Estimates, from a fitted model

For each compound: ML-estimated Debye temperature [K]; ML-estimated bulk modulus K [gigapascals]; ML-estimated average volume per atom [Å³]
Na0.9Ag0.1Cl is 280 25.0 23
Ni7Sm2B3 (P6/mmm, no. 191) is 430 162 12.2
MoRuAs3 is 370 154 16.4
HoCo12P6 is 460 192 11.8
LaIrMg2 is 220 68 22
Ni2TaB2 (Cc, no. 9) is 480 277 9.8
Dy4SiCd is 230 62 26
BaZrP is 250 49.9 28
Ni3Co2Ga is 420 184 11.4
PtFeCa3O6 is 420 144 12.2
KGa13 is 270 52 20
Ca2PtP3 is 330 81 20
BLaNiO is 390 134 13.8
CoRu2Te2 is 230 91 17.9
Co2Fe15Tm2 is 360 132 13.4
Zr0.02Hf0.98 is 240 110 22
Rh2In (Fd-3m, no. 227) is 270 187 15.6
ErAs2Fe2 is 270 87 16.3
SrAl0.9Tl0.1Ge is 250 48.0 26
Nb3P is 380 209 16.3
CuAs is 260 82 16.4
Sc2HgS4 (Fd-3m, no. 227) is 260 82 22
MgCa2Ge2TeO8 is 390 87 13.8
Sn12Os4Sr is 250 103 22
Fe0.85Zr0.15 is 410 140 13.4
Ce2SnPt2 is 200 95 24
Al3Ru2Ce3 is 220 79 21
Al2GeO5 is 720 155 10.7
Hf0.72Al0.28 is 280 114 20
LaFePO0.6F0.4 is 350 97 17.0
Nb6Rh6C is 360 268 14.8
Ti2CSe is 620 172 13.4